Surrogate-model predictions

crystal; method; remark; interfacial work of separation [J m⁻²]
hexagonal Ta₂GaC (0001) on a hexagonal Mg (0001) substrate; ML-estimated r2SCAN+rVV10; -; 3.43
perovskite CaSnO₃ (100) on an orthorhombic LaGaO₃ (100) substrate; ML-estimated r2SCAN+rVV10; -; 3.31
hexagonal Ti₂InN (101̄0) on a rhombohedral CuAlO₂ (011̄2) substrate; ML-estimated r2SCAN+rVV10; this method failed a lab check: work of separation; 0.76
hexagonal Ti₂InN (0001) on an orthorhombic GeSe (100) substrate; ML-estimated r2SCAN+rVV10; this method failed a lab check: work of separation; 2.95
rhombohedral La₄Ti₃O₁₂ (011̄2) on a trigonal BaSb₂O₆ (112̄0) substrate; ML-estimated r2SCAN+rVV10; -; 1.33
Pm-3m SrTiO3(110) on Pnma MoO3(100); ML-estimated r2SCAN+rVV10; -; 0.33
cubic V₃Sn (100) on a cubic SrSe (100) substrate; ML-estimated r2SCAN+rVV10; this method failed a lab check: work of separation; 0.98
Fm-3m YH2(111) on Fm-3m CsH(100); ML-estimated r2SCAN+rVV10; this method failed a lab check: work of separation; 0.5
B2 TbMg (100) on a cubic ScAl₃ (100) substrate; ML-estimated r2SCAN+rVV10; -; 2.36
R-3m PtTe(0001) on R-3m PdCoO2(01-12); ML-estimated r2SCAN+rVV10; -; 0.83
tetragonal Ti₃Ge (110) on a cubic Ge (111) substrate; ML-estimated r2SCAN+rVV10; this method failed a lab check: work of separation; 2.43
orthorhombic PtO₂ (010) on a trigonal HfSe₂ (0001) substrate; ML-estimated r2SCAN+rVV10; -; 0.32
P6/mmm YSi2(10-10) on F-43m GaAs(100); ML-estimated r2SCAN+rVV10; this method failed a lab check: work of separation; 2.12
Li (110)–Mo₂N (001) (anti-anatase structure) interface; ML-estimated r2SCAN+rVV10; this method has passed no lab check, and failed one on pairs that react; 2.29
cubic YPd₃ (110) on a cubic ZrN (100) substrate; ML-estimated r2SCAN+rVV10; -; 2.6
β′-TaRu (101) on a cubic TiN (100) substrate; ML-estimated r2SCAN+rVV10; -; 3.36
Cmcm SrSn(001) on I4/mcm TlInTe2(211); ML-estimated r2SCAN+rVV10; this method failed a lab check: work of separation; 0.83
PbFCl-type LaSF (001) on a cubic CaSe (100) substrate; ML-estimated r2SCAN+rVV10; -; 1.25
V (110)–Bi₂O₃ (010) (bismite structure) interface; ML-estimated r2SCAN+rVV10; this method failed a lab check: a work of adhesion's change between two substrates; 2.23
orthorhombic ZnSiN₂ (100) on a hexagonal GaN (101̄0) substrate; ML-estimated r2SCAN+rVV10; -; 3.97
tetragonal Cu₂CdGeSe₄ (001) on an orthorhombic SiSe₂ (010) substrate; ML-estimated r2SCAN+rVV10; -; 0.38
Fm-3m Pd(100) on Pm-3m SmRh(100); ML-estimated r2SCAN+rVV10; -; 4.09
cubic YZn (110) on a trigonal AlPO₄ (101̄0) substrate; ML-estimated r2SCAN+rVV10; this method failed a lab check: work of separation; 1.7
tetragonal SnO (001) on an orthorhombic LaFeO₃ (100) substrate; ML-estimated r2SCAN+rVV10; -; 0.48
P-3m1 HfS2(0001) on R-3m Sr2NI(0001); ML-estimated r2SCAN+rVV10; -; 0.16
Pcca BiGaO3(001) on Fm-3m CaF2(110); ML-estimated r2SCAN+rVV10; -; 0.67
AlB2-type ThNi₂ (0001) on a fcc Pb (100) substrate; ML-estimated r2SCAN+rVV10; -; 2.38
trigonal SiTe₂ (101̄0) on a tetragonal WSi₂ (110) substrate; ML-estimated r2SCAN+rVV10; -; 1.67
rhombohedral Bi (011̄2) on a trigonal Pr₂O₂S (0001) substrate; ML-estimated r2SCAN+rVV10; this method failed a lab check: work of separation; 0.47
Fm-3m Pd(110) on Fddd Ag2SO4(011); ML-estimated r2SCAN+rVV10; this method failed a lab check: work of separation; 1.63
Ce (001)–TiSi-terminated Ti₅Si₃ (101̄1) (Mn5Si3 structure) interface; ML-estimated r2SCAN+rVV10; this method has passed no lab check, and failed one on pairs that react; 2.91
monoclinic TaAs₂ (201̄) on a SiO₂ (001) (P4₁2₁2) substrate; ML-estimated r2SCAN+rVV10; this method failed a lab check: work of separation; 1.18